Machine-learning estimates, not calculations

Compound & Theory & W$_{sep}$ [J/m^2] \\
\hline
ZrRh$_3$(110) [Pm-3m] deposited on YPt$_2$(110) [Fd-3m] & ML-r2SCAN+rVV10 & 4.37 \\